Surrogate-model predictions

Formula & Symmetry & System & Method & Remark & Result \\
\hline
bixbyite In2O3 & Ia-3 & Li on the In sublattice immediately neighbouring the F interstitial & estimated HSE06 & shallow levels aren't counted & transition level below conduction band (+1/0) 1.99 eV \\
monoclinic HfO2 & P21/c & N substituting for O paired with Sc on the Hf site & ML-HSE06 & shallow levels aren't counted & +5/+4 thermodynamic level below the CBM 5.33 eV \\
4H-SiC & - & nearest-neighbor pair of a Cl atom occupying a C site and As on the C site & surrogate HSE06 & shallow levels aren't counted & distance of the +1/0 level below the conduction band 0.66 eV \\